Surrogate-model predictions

Crystal	Space group	Case	Functional	Remark	Result
alpha-quartz GeO2	-	nearest-neighbour configuration of the In-on-Ge substitution and the Zn-on-Ge substitution	ML-HSE06	-	binding energy for E_F pinned at mid-gap -0.34 eV
m-ZrO2	-	nearest-neighbour pair of a single Al atom replacing Zr and the K_Zr substitutional defect	ML-HSE06	shallow levels aren't counted	-1/-2 level, VBM-referenced 1.31 eV
HfO2	Pca21	C_O-Na_Hf pair	ML-predicted HSE06	-	energy released by the reaction C_O(+6) + Na_Hf(-3) → C_O–Na_Hf(+3) 4.27 eV
rutile SnO2	P42/mnm	nearest-neighbor pair of a P atom occupying a Sn site and a Nb_Sn substitution	ML-estimated HSE06	-	neutral binding energy -0.04 eV
TiO2	I41/amd	Fe(i) in the +4 charge state, anatase	ML-predicted r2SCAN	-	activation energy for migration 1.04 eV
4H-SiC	P63mc	single As atom replacing C with one Fe atom in an interstitial position as its nearest neighbour	surrogate HSE06	-	defect-pair binding energy for As_C(+1) + Fe_i(+1) → As_C–Fe_i(+2) -0.46 eV
InGaZnO4	P2/m	nearest-neighbor pair of substitutional tungsten on the indium sublattice and a scandium atom occupying an indium site, an ordered alloy	estimated HSE06	-	energy lowering upon pairing, Sc_In(0) + W_In(+3) → Sc_In–W_In(+3) 0.17 eV
wurtzite ZnO	-	nearest-neighbour pair of the O_Zn substitutional defect and one P atom in place of a host O atom	ML-estimated HSE06	-	energy released by the reaction O_Zn(0) + P_O(-1) → O_Zn–P_O(-1) 2.49 eV
diamond cubic Si	Fd-3m	Si_i defect with an interstitial Si atom as its nearest neighbour	ML-estimated HSE06	-	charge-conserving binding energy for Si_i(0) + Si_i(0) → Si_i–Si_i(0) 3.64 eV
Al2O3	R-3c	migration of interstitial Zr, corundum, charge 0	ML-r2SCAN	-	migration barrier 2.29 eV
La2O3	P-3m1	Re in interstitial configuration, q = +3, hexagonal	surrogate HSE06	-	migration energy 1.81 eV
rhombohedral LaAlO3	R-3c	interstitial Cl directly beside a single Be atom replacing La	estimated HSE06	-	binding energy of the complex formed via Be_La(+1) + Cl_i(+2) → Be_La–Cl_i(+3) 1.86 eV